{"formula": "hafnium titanium sulfide (HfTi₃S₈)", "sg": "R-3m", "xc": "ML-r2SCAN and r2SCAN+rVV10", "optical permittivity ε_opt": 11}
{"formula": "rhodium tin antimonide (Rh₄SnSb)", "sg": "Cmcm", "case": "(132) surface", "xc": "an ML model of the study of adsorption in HSE06+D4 (starting from r2SCAN's structures)", "oxygen adsorption energy E_ads at the HSE06-D4 level [eV]": 0.7}
{"formula": "Pt₃Sn(111) on top of ε-TaN-structured TaN(10−11)", "xc": "ML-r2SCAN+rVV10", "remark": "this method failed a lab check", "interface separation energy [J/m2]": 3.1}
{"formula": "K₄OI₂", "sg": "I4/mmm", "xc": "ML-hybrid DFT (HSE06)", "predicted E_gap [eV]": 2.4}
{"formula": "Ga2Si4O11", "sg": "P1", "xc": "ML-DFT (r2SCAN)", "effective mass of a hole (m*h) [m0]": 9}
{"formula": "Zr₆Si₂Mo₃H₂O₂₆", "sg": "C2/c", "xc": "ML-r2SCAN+rVV10", "static k value": 14}
{"formula": "K₇GeH₇C₁₀O₂", "sg": "P-1", "xc": "ML-r2SCAN+rVV10", "effective mass of a hole (m*h) [m0]": 4}
{"formula": "largely disordered Ti₃Nb gate electrode on amorphous HfSiO₄", "xc": "ML-DFT (r2SCAN)", "remark": "a learned potential made the glass; this method failed a lab check", "effective work function [eV]": 3.9}
{"formula": "magnesium beryllium oxide (MgBeO₂)", "sg": "Pna2₁", "case": "(100) surface", "xc": "an ML model of the study of adsorption in HSE06 (starting from r2SCAN's structures)", "H adsorption energy (HSE06) [eV]": 1.2}
{"formula": "lanthanum titanium vanadium nitride (LaTiVN₄)", "sg": "P-31m", "case": "N vacancy defect", "xc": "ML-r2SCAN with HSE06 band edges", "remark": "further charges may be stable", "transition level ε(+1/0) measured from the VBM [eV]": 1.9}
{"formula": "lithium titanium nickel telluride (LiTi₄NiTe₁₀)", "sg": "Fmm2", "xc": "ML-r2SCAN+rVV10", "predicted E_gap [eV]": 0.0}
{"formula": "Ho₅Si₃C", "sg": "P6₃/mcm", "xc": "ML-DFT (r2SCAN)", "intraband plasma frequency [eV]": 2.0}
{"formula": "Eu₂Fe₃B₁₈W₃", "sg": "I4/mcm", "xc": "ML-DFT (r2SCAN)", "incompressibility [GPa]": 234}
{"formula": "Al₂Cd₄InFe₆Te₁₆", "sg": "P-1", "case": "Al vacancy defect", "xc": "ML-r2SCAN+rVV10 with HSE06 band edges", "remark": "further charges may be stable", "transition level ε(0/−1) measured from the VBM [eV]": 0.4}
{"formula": "yttrium scandium tungsten nitride (Y₂Sc₄WN₈)", "sg": "Cm", "case": "(100) surface, from the bulk band edges", "xc": "ML-DFT (r2SCAN)", "valence band maximum below the vacuum level [eV]": 3.7}
{"formula": "Pd₄AuFe₅ intermetallic", "sg": "P4/mmm", "xc": "ML-DFT (r2SCAN)", "formation energy per atom [eV per atom]": -0.1}
{"formula": "SrCo₅ intermetallic", "sg": "P6/mmm", "case": "(20-21) surface", "xc": "ML-r2SCAN+rVV10", "surface energy per unit area [J/m2]": 1.6}
{"formula": "Mg₄Cu₆Pt₃Rh₃ intermetallic", "sg": "P3m1", "xc": "ML-DFT (r2SCAN)", "modulus of rigidity [GPa]": 58}
{"formula": "zirconium ruthenium phosphide (ZrRuP₂)", "sg": "Cmc2₁", "xc": "ML-r2SCAN+rVV10, quasi-harmonic to first order", "r²SCAN orientation-averaged coefficient of linear thermal expansion at 300 K [ppm/°C]": 7}
{"formula": "Y₄HfCo₉Ni₂Ir₂", "sg": "Imma", "xc": "ML-DFT (r2SCAN)", "predicted E_gap [eV]": 0.0}
{"formula": "1L GaS on a ZrN(100) electrode", "xc": "ML-r2SCAN+rVV10 with HSE06 band edges", "remark": "this method failed a lab check", "n-type SBH [eV]": 0.4}
{"formula": "Ag₂B₂Se₃S", "sg": "C2", "xc": "ML-DFT (r2SCAN)", "electron band mass [m0]": 0.27}
{"formula": "P63/mmc Zr(10-11) on I4/mmm Cs2HgO2(001)", "xc": "ML-r2SCAN+rVV10 with HSE06 band edges", "remark": "this method failed a lab check", "n-type SBH [eV]": 1.9}
{"formula": "palladium thorium oxide (Pd₂Th₅O₁₂)", "sg": "Cmmm", "case": "neutral Th vacancy defect, under thorium-rich conditions", "xc": "ML-DFT (r2SCAN)", "energy of formation [eV]": 13.0}
{"formula": "strontium gallium oxide (Sr₅Ga₆O₁₄)", "sg": "P2₁/c", "xc": "ML-HSE06 with spin-orbit coupling where it matters, over all directions", "electron band mass [m0]": 0.4}
{"formula": "Ni₈Cu₃Ga₄Al₂Si₂", "sg": "Pm", "xc": "ML-DFT (r2SCAN)", "incompressibility [GPa]": 170}
{"formula": "β-Al0.75In0.25GaO3/β-Al0.75Ga1.25O3 on β-In0.5Ga1.5O3(001)", "xc": "an ML model of a dielectric-dependent hybrid + spin-orbit coupling", "remark": "this method failed a lab check", "VBO (β-Al₀.₇₅In₀.₂₅GaO₃ relative to β-Al₀.₇₅Ga₁.₂₅O₃) [eV]": 0.0}
{"formula": "1L GeSe on a NbN(100) electrode", "xc": "ML-r2SCAN+rVV10 with HSE06 band edges", "remark": "this method failed a lab check", "n-type SBH [eV]": 0.5}
{"formula": "Al3Pb on amorphous SiO2", "xc": "ML-DFT (r2SCAN)", "remark": "a learned potential made the glass; this method failed a lab check", "effective work function [eV]": 3.9}
{"formula": "Cs₃MgBe₃AgS₆", "sg": "Pca2₁", "xc": "ML-hybrid DFT (HSE06)", "predicted E_gap [eV]": 3.8}
{"formula": "Tl5Nb2S4Cl9", "sg": "Immm", "case": "O on Cl's site", "xc": "ML-hybrid DFT (HSE06)", "remark": "further charges may be stable", "transition level ε(0/−1) measured from the VBM [eV]": 0.6}
{"formula": "Rh(111) on MoSi-ended Mo3Si(001) (A15 structure)", "xc": "ML-r2SCAN+rVV10", "remark": "this method failed a lab check", "interface separation energy [J/m2]": 4.8}